Estimates for ideal, clean interfaces

Compound & Theory & Remark & Work of separation [J/m²] \\
\hline
Zn(0001) (P6$_{3}$/mmc) grown on CaSe(100) (Fm$\bar{3}$m) & estimated r²SCAN+rVV10 & this method failed a lab check: work of separation & 0.6 \\
Hf$_{5}$Te$_{4}$(110) (I4/m) grown on MgSe(100) (Fm$\bar{3}$m) & estimated r²SCAN+rVV10 & this method failed a lab check: work of separation & 0.8 \\